All results below come from a machine-learned surrogate that estimates what the named method would give; none is a calculation or measurement. Some random noise has been added.

Q: What is the ML-HSE06 pairing energy (isolated neutral defects minus neutral pair, positive if bound) for zinc-blende AlAs containing one Sb atom in place of a host As atom and the Cr interstitial as nearest neighbours? A: 0.31 eV.
For the binding energy for the W interstitial and one Ba atom in place of a host Si atom on neighbouring sites in Si (remark: all defects neutral), the ML-HSE06 value is about 2.8 eV.
The ML-HSE06 number for the binding energy (separated minus paired, all defects neutral) of the Au_Ga substitutional defect adjacent to an interstitial H atom in zinc-blende GaSb is about 1.4 eV.
The short answer is that the ML-HSE06 defect binding energy (pair and separate parts all uncharged, positive means bound) for the Ru interstitial and Ca on a host lattice site side by side in Ge (Fd-3m) is 2.2 eV.
Q: What is the ML-HSE06 binding energy of the added interstitial for the complex formed when the N interstitial joins the SV complex in Ge (Fd-3m) (remark: all defects neutral)? A: 3.16 eV.
According to ML-HSE06, the pair binding energy (neutral charge states, negative if unbound) for germanium with F at an interstitial site sitting right next to the Al_Ge substitutional defect equals about 0.9 eV.
Here the relaxed work of separation for an overlayer of TiN(001) on caesium chloride-type RuSi(110) with a sheet density of 8.4e14 C atoms per cm² at the buried interface (remark: this method has passed no lab check, and failed one on pairs that react) is given by ML-r2SCAN+rVV10 as about 2.48 J/m2.
Turning to a layer of TiAl(101) on a substrate of Al-ended V2AlC(0001) (211 MAX structure) with 3.0 atoms of H per square nanometre sandwiched between them (remark: this method has passed no lab check, and failed one on pairs that react), the ML-r2SCAN+rVV10 interfacial work of separation amounts to 2.7 J/m².
Using ML-HSE06, we find that the neutral-pair binding energy for Cl occupying one O site immediately neighbouring Bi on the Sc sublattice in bixbyite Sc2O3 is 0.4 eV.
For a defect pair in WS2 (P63/mmc) with interstitial Cr next to interstitial W, ML-HSE06 gives the pair dissociation energy (energy needed to split the neutral pair into isolated neutral defects) as 1.91 eV.
Result for Ge substituting for Hf in the first coordination shell of one La atom in place of a host Hf atom in hafnon, HfSiO4, ML-HSE06 level, neutral-pair binding energy: about 0.92 eV.
The table lists the ML-HSE06 vacancy-dopant cluster binding energy (amount by which the neutral cluster lies below all its isolated neutral parts) for a complex of one vacancy and three S on adjoining lattice sites in Si as about 7.97 eV.
The ML-HSE06 prediction for the binding energy (drop in energy from two distant neutral defects to one neutral pair) of a complex of interstitial Cl and substitutional Cd on the Zn site at nearest-neighbour separation in ZnS is about 1.1 eV.
For the work of separation (relaxed separated slabs minus the joined interface, per unit area, with the impurity on its preferred side) for rutile-type IrO2(110) coated with Au(001), with 0.56 ML of S at the boundary (remark: not checked against measurements), the ML-r2SCAN value is 0.4 J/m2.
ML-r2SCAN+rVV10 work of adhesion (energy per area to part the interface into relaxed surfaces, leaving the impurity where the energy is lower) for Zn(0001) on LiGaO2(100) (β-NaFeO2 structure) with a sheet density of 1.2e15 B atoms per cm² trapped beneath the film (remark: this method failed a lab check: a work of adhesion's change between two substrates): 1.4 J/m2.
Next is a single Te atom replacing O paired with a single As atom replacing O at nearest-neighbour distance in Ga2O3 (C2/m), where ML-HSE06 puts the pair binding energy (energy of the isolated neutral defects minus that of the neutral pair) at -0.4 eV.
